compound  method  remark  result
Hg₀.₃₁₂₅Zn₀.₄₃₇₅Cd₀.₂₅Se₀.₆₂₅Te₀.₃₇₅/AlAs₁₋ₓSbₓ (x = 0.6875) heterojunction on a (001) InAs substrate  ML-HSE06+SOC  this method failed a lab check  conduction-band offset (AlAs₀.₃₁₂₅Sb₀.₆₈₇₅ minus Hg₀.₃₁₂₅Zn₀.₄₃₇₅Cd₀.₂₅Se₀.₆₂₅Te₀.₃₇₅) 0.97 eV
AlAs/In₀.₂₅Ga₀.₇₅As₀.₂₅P₀.₇₅ heterojunction on a (001) GaP₀.₈₁₂₅Sb₀.₁₈₇₅ substrate  ML-HSE06+SOC  this method failed a lab check  conduction-band offset (In₀.₂₅Ga₀.₇₅As₀.₂₅P₀.₇₅ minus AlAs) 0.29 eV
In0.0625Ga0.9375N/In0.125Al0.5625Ga0.3125N on GaN(0001)  ML-HSE06+SOC  this method failed a lab check  conduction-band offset (In₀.₁₂₅Al₀.₅₆₂₅Ga₀.₃₁₂₅N minus In₀.₀₆₂₅Ga₀.₉₃₇₅N) 0.43 eV
ZnₓMg₁₋ₓS (x = 0.625)/AlₓGa₁₋ₓAs (x = 0.5625) heterojunction on a (001) GaAs substrate  ML-HSE06+SOC  this method failed a lab check  conduction-band offset (Al₀.₅₆₂₅Ga₀.₄₃₇₅As minus Zn₀.₆₂₅Mg₀.₃₇₅S) 0.19 eV
Al₀.₉₃₇₅Ga₀.₀₆₂₅As₀.₇₅Sb₀.₂₅/In₀.₆₂₅Al₀.₃₇₅P₀.₆₈₇₅Sb₀.₃₁₂₅ heterojunction on a (001) InAs substrate  ML-HSE06+SOC  this method failed a lab check  conduction-band offset (In₀.₆₂₅Al₀.₃₇₅P₀.₆₈₇₅Sb₀.₃₁₂₅ minus Al₀.₉₃₇₅Ga₀.₀₆₂₅As₀.₇₅Sb₀.₂₅) -0.03 eV
In0.625Ga0.375As/In0.3125Al0.6875As on InP(001)  ML-HSE06+SOC  this method failed a lab check  conduction-band offset (In₀.₃₁₂₅Al₀.₆₈₇₅As minus In₀.₆₂₅Ga₀.₃₇₅As) 0.87 eV
InₓAl₁₋ₓP (x = 0.1875)/AlAs₁₋ₓSbₓ (x = 0.125) heterojunction on a (110) GaAs substrate  ML-HSE06+SOC  this method failed a lab check  conduction-band offset (AlAs₀.₈₇₅Sb₀.₁₂₅ minus In₀.₁₈₇₅Al₀.₈₁₂₅P) 0.06 eV
ZnₓCd₁₋ₓSe (x = 0.1875)/GaSb heterojunction on a (001) Zn₀.₁₂₅Cd₀.₈₇₅Se substrate  ML-HSE06+SOC  this method failed a lab check  conduction-band offset (GaSb minus Zn₀.₁₈₇₅Cd₀.₈₁₂₅Se) 0.66 eV